Machine-learning estimates, not calculations

Formula  Method  Remark  Work of separation [J/m²]
Pm-3m MgAu(100) on Pnma Ni2Si(001)  ML-predicted r2SCAN+rVV10  -  2.6
Ti2GaC(0001)/Pd7Se2(100) stack  ML-predicted r2SCAN+rVV10  -  4.42
Ho(10-10)/Na3AgO2(001) stack  ML-predicted r2SCAN+rVV10  this method failed a lab check: work of separation  2.29
Cu(001) coating on TiSi(210) (FeB structure)  ML-predicted r2SCAN+rVV10  this method has passed no lab check, and failed one on pairs that react  3.18
HfB12(111)/TaB2(0001) stack  ML-predicted r2SCAN+rVV10  -  7.35
CdP2(110)/NaNO3(10-11) stack  ML-predicted r2SCAN+rVV10  -  0.56
CuAl(10-1)/AgCl(100) stack  ML-predicted r2SCAN+rVV10  this method failed a lab check: work of separation  1.5
V3Ge(100)/Ni3C(10-14) stack  ML-predicted r2SCAN+rVV10  -  4.6
CuAu(110)/Ta3B2(111) stack  ML-predicted r2SCAN+rVV10  -  3.8
Ni(100)/BaO(100) stack  ML-predicted r2SCAN+rVV10  this method failed a lab check: work of separation  0.76
P6/mmm VB2(10-11) on Cmcm YGe3(010)  ML-predicted r2SCAN+rVV10  -  2.75
Pbam Ru5Si3(110) on F-43m ScPtSb(110)  ML-predicted r2SCAN+rVV10  this method failed a lab check: work of separation  2.78
Pt(111) coating on MoC(10−11) (tungsten carbide structure)  ML-predicted r2SCAN+rVV10  this method has passed no lab check, and failed one on pairs that react  4.33
K(110)/Lu2WO6(101) stack  ML-predicted r2SCAN+rVV10  this method failed a lab check: work of separation  0.94
Mo3Ga(100)/NiF2(100) stack  ML-predicted r2SCAN+rVV10  this method failed a lab check: work of separation  1.04
Sc2S3(001)/Rb2PtS2(001) stack  ML-predicted r2SCAN+rVV10  -  0.45